{"compound": "Cu2CdSiTe4(110) on top of hexagonal BN(0001)", "method": "ML-r²SCAN+rVV10", "remark": "this method failed a lab check", "separation work [J m⁻²]": 0.21}
{"compound": "I-42d AgAlS2(101) on Fd-3m Si(100)", "method": "ML-r²SCAN+rVV10 with HSE06 band edges", "valence band step from Si to AgAlS2 [eV]": -1.34}
{"compound": "monoclinic Sn2YNaCl8", "space_group": "P2/m", "method": "ML-r²SCAN+rVV10", "estimated band-gap energy [eV]": 3.08}
{"compound": "Cs3Rb3I2Cl4", "space_group": "I-4m2", "method": "ML-r²SCAN+rVV10", "effective mass of electrons [m₀]": 0.41}
{"compound": "1L antimonene supported on Ti(11-20)", "method": "ML-r²SCAN+rVV10", "unrelaxed W_sep [J m⁻²]": 5.58}
{"compound": "Ba2ZrS4(001)/SiO2(001) (P41212) stack", "method": "ML-r²SCAN+rVV10 with HSE06 band edges", "valence band step from SiO2 to Ba2ZrS4 [eV]": 2.42}
{"compound": "tetragonal AuRu2Sr5", "space_group": "I4/mcm", "method": "ML-r2SCAN meta-GGA", "estimated band-gap energy [eV]": 0.00}
{"compound": "orthorhombic GeAsPd9Pt6Rh4", "space_group": "Pmn21", "system": "(011)-oriented surface", "method": "ML-r2SCAN meta-GGA", "surface energy σ [J m⁻²]": 1.69}
{"compound": "rhombohedral BiYSe3", "space_group": "R-3m", "system": "(10-14)-oriented surface", "method": "ML-r²SCAN+U+rVV10", "ionization potential (IP) [eV]": 5.45}
{"compound": "Pt(111) on YB6(111) (calcium hexaboride structure)", "method": "ML-r²SCAN+rVV10", "remark": "this method failed a lab check", "ideal work of separation (W_sep) [J m⁻²]": 3.37}
{"compound": "LiSrScS3", "space_group": "Pnma", "method": "ML-G0W0 with spin-orbit coupling", "estimated band-gap energy [eV]": 3.24}
{"compound": "triclinic SrCuO4", "space_group": "P-1", "method": "ML-HSE06 hybrid DFT", "optical dielectric constant": 3.96}
{"compound": "RbPuAg3Se2S3", "space_group": "P-1", "method": "ML-HSE06 hybrid DFT", "estimated band-gap energy [eV]": 0.49}
{"compound": "FeMoSi2", "space_group": "P-6", "method": "ML-r2SCAN meta-GGA", "formation energy from the elements [eV atom⁻¹]": -0.27}
{"compound": "amorphous As46Te54", "method": "an ML model of a learned potential", "density (d) [g/cm3]": 5.39}
{"compound": "monoclinic C15H17NO5S2", "space_group": "P21", "method": "ML-r²SCAN+rVV10", "rigidity modulus [GPa]": 5.5}
{"compound": "SrCu2P2", "space_group": "P4/nmm", "method": "ML-HSE06 hybrid DFT", "estimated band-gap energy [eV]": 0.00}
{"compound": "amorphous SiO2/HfO2 stack with an oxide layer whose cations are 75% lithium and 25% zirconium", "method": "ML-r2SCAN meta-GGA", "remark": "a learned potential made the glass; this method failed a lab check; the HfO2 is largely crystalline", "ΔVt [V]": -0.739}
{"compound": "CaO", "space_group": "P42/mnm", "system": "(110) surface, from the bulk band edges", "method": "ML-HSE06 hybrid DFT", "ionization potential (IP) [eV]": 4.80}
{"compound": "Se2Au3", "space_group": "P4/nmm", "system": "(111) surface", "method": "ML-GGA-PBEsol", "surface energy σ [J m⁻²]": 0.36}
{"compound": "Ta(110) deposited on Ge2Sb2Te5(0001)", "method": "ML-r²SCAN+rVV10 with HSE06 band edges", "remark": "this method failed a lab check", "barrier height ΦBn [eV]": 0.01}
{"compound": "BaxSr1−xTiO3 (x = 0.5)/PbZrxSn1−xO3 (x = 0.5) heterostructure grown on PbHf0.75Ti0.25O3(001)", "method": "an ML model of a dielectric-dependent hybrid + SOC", "remark": "this method failed a lab check", "valence band step from PbZr0.5Sn0.5O3 to Ba0.5Sr0.5TiO3 [eV]": -0.30}
{"compound": "KNbO2", "space_group": "R3m", "system": "(10-14) surface", "method": "ML-r2SCAN meta-GGA", "ionization potential (IP) [eV]": 1.91}
{"compound": "Cs3BiO4", "space_group": "R3c", "method": "ML-r2SCAN meta-GGA", "estimated band-gap energy [eV]": 2.46}